Rough figures, taken from calculations and perturbed at random

approximate DFT-HSE06 gives a defect pair of C at a substitutional site and C at a substitutional site in diamond cubic Si (space group #227) a binding energy E_b (positive if bound) for C_Si[0] + C_Si[0] → (C_Si-C_Si)[0] of -1.89 eV.

approximate DFT-HSE06 predicts that a defect pair of a vacancy on the Si sublattice and an Al dopant on a Si site in 3C-SiC (remark: Al_Si–v_Si(0) can rearrange into a lower defect; Al_Si–v_Si can rearrange into a lower defect; Al_Si(0) may not be converged; v_Si can rearrange into a lower defect) has a binding energy E_b (positive if bound) for Al_Si[0] + V_Si[0] → (Al_Si-V_Si)[0] of 0.28 eV.

approximate DFT-HSE06 predicts that a defect pair of interstitial H and a Nb dopant on a Zr site in monoclinic ZrO2 (space group #14) has a binding energy E_b (positive if bound) for Nb_Zr[0] + H_i[+] → (Nb_Zr-H_i)[+] of -0.45 eV.

approximate DFT-HSE06 predicts that a defect pair of a Ta dopant on a Hf site and an Al dopant on a Hf site in polar orthorhombic HfO2 (space group #29) has a binding energy E_b (positive if bound) for Al_Hf[−] + Ta_Hf[+] → (Al_Hf-Ta_Hf)[0] of 0.42 eV.

approximate DFT-HSE06 gives As on Ga's site next to In on Ga's site in zinc-blende GaAs (space group F-43m) a binding energy E_b (positive if bound) for p-type limit, E_F = E_v of 0.13 eV.

approximate DFT-HSE06 predicts that a defect pair of a Sc dopant on a Hf site and a C dopant on an O site in HfZrO4 (hafnium zirconium oxide) (space group #7) (an ordered alloy) has a binding energy E_b (positive if bound) for C_O[0] + Sc_Hf[−] → (C_O-Sc_Hf)[−] of 0.1 eV.

approximate DFT-HSE06 gives a defect pair of a N dopant on an O site and an Al dopant on an Y site in cubic Y2O3 a binding energy E_b (positive if bound) for Al_Y[0] + N_O[4+] → (Al_Y-N_O)[4+] of 2.08 eV.

approximate DFT-HSE06 predicts that Mg on Ga's site next to a vacancy of Ga in wurtzite GaN (space group P63mc) (remark: Mg_Ga–v_Ga(+2) can rearrange into a lower defect; the host may rearrange around Mg_Ga–v_Ga(+2); Mg_Ga–v_Ga can rearrange into a lower defect) has a binding energy E_b (positive if bound) for Mg_Ga[0] + V_Ga[+] + h⁺ → (Mg_Ga-V_Ga)[2+] of 2.28 eV.

approximate DFT-HSE06 gives a defect pair of a vacancy on the Cd sublattice and an I dopant on a Te site in zincblende CdTe (space group #216) a binding energy E_b (positive if bound) for E_F = E_v + E_g/2 of 1.17 eV.

approximate DFT-HSE06 predicts that a defect pair of a vacancy on the Al sublattice and a Mg dopant on an Al site in α-Al2O3 (remark: Mg_Al–v_Al(-4) may not be converged; Mg_Al–v_Al can rearrange into a lower defect; v_Al can rearrange into a lower defect) has a binding energy E_b (positive if bound) for Mg_Al[−] + V_Al[3−] → (Mg_Al-V_Al)[4−] of -1.22 eV.

approximate DFT-HSE06 gives a defect pair of a Hf dopant on an In site and an Al dopant on a Ga site in InGaZnO4 (indium gallium zinc oxide) (space group #10) (an ordered alloy) a binding energy E_b (positive if bound) for E_F = E_v + E_g/2 of 0.25 eV.

approximate DFT-HSE06 predicts that a defect pair of a P dopant on a Si site and a N dopant on an O site in α-quartz SiO2 (space group #154) has a binding energy E_b (positive if bound) for neutral pair from neutral constituents of 4.89 eV.